# Estimates from a network trained on simulations for real and hypothetical materials (not first-principles results)

Al1 Ca1 Fe1 Mo1 O6 in Pc, #7 | ML-r2SCAN+U | electron density of states mass: 6 m_e
In2CoSiRu6C4 in C2/m | ML-r2SCAN | interband ε2 (1.5 eV): 25